Estimates from a network trained on simulations for materials that may not exist.

Th2Al4Sn3 [No. 64] / ML-DFT-r2SCAN / interband ε2 (1 eV): 58
Ag6HfTi2N6 [P-3] / ML-DFT-r2SCAN / electron mass (in the ab plane): 0.64 m_e